Properties predicted by machine learning for possibly hypothetical materials:

HfAl<sub>7</sub>As<sub>8</sub> (space group Fm-3m) by ML-r²SCAN -> rigidity modulus 48.0 GPa
ErWTa<sub>2</sub> (space group P4/nmm) by ML-r²SCAN -> rigidity modulus 52 GPa
Y<sub>4</sub>Si<sub>2</sub>AgMo<sub>18</sub>Ru<sub>2</sub> (space group R-3m) by ML-r²SCAN -> rigidity modulus 71 GPa
Sc<sub>3</sub>CaTe<sub>3</sub>I<sub>2</sub> (space group P4/mmm) by ML-r²SCAN+rVV10 -> rigidity modulus 23.2 GPa